# Neural-network predictions (not calculations)

[ML-r2SCAN+rVV10] monoclinic Y6Al5Sb in No. 12: lowest plasma frequency = 2.5 eV
[ML-r2SCAN] rhombohedral BiFe3 in No. 166: lowest plasma frequency = 3.3 eV
[ML-r2SCAN] tetragonal MgPtSn2 in No. 139: lowest plasma frequency = 4.9 eV
[ML-r2SCAN] tetragonal Zr3Ti12Cu3SnPd5 in No. 123: lowest plasma frequency = 1.5 eV
[ML-r2SCAN] trigonal Ba5YMg2ZnCoP2 in No. 143: lowest plasma frequency = 0.9 eV
[ML-r2SCAN] orthorhombic Al2WIr in No. 40: lowest plasma frequency = 3.1 eV
[ML-r2SCAN+rVV10] Sr2Au4BiGe3 in P-4m2: lowest plasma frequency = 3.4 eV
[ML-r2SCAN] Ga4PdC3 in P4/mmm: lowest plasma frequency = 2.5 eV
[ML-r2SCAN] hexagonal MgU2Sn3Au4 in No. 191: lowest plasma frequency = 1.9 eV
[ML-r2SCAN] monoclinic Ca2Ni2Ge in No. 15: lowest plasma frequency = 2.0 eV
[ML-r2SCAN] monoclinic Zr3Ti6Bi4P3 in No. 12: lowest plasma frequency = 1.6 eV
[ML-r2SCAN] Au4Ga3Sn3 in P3m1: lowest plasma frequency = 4.8 eV
[ML-r2SCAN] orthorhombic Ca2Nb3Si4 in No. 72: lowest plasma frequency = 1.7 eV
[ML-r2SCAN] orthorhombic TaTiAl10Ru6O6 in No. 65: lowest plasma frequency = 1.1 eV
[ML-r2SCAN] triclinic Zr9NbZnIn5Fe4 in No. 2: lowest plasma frequency = 1.4 eV
[ML-r2SCAN] B4Mg5 in I4/mmm: lowest plasma frequency = 3.7 eV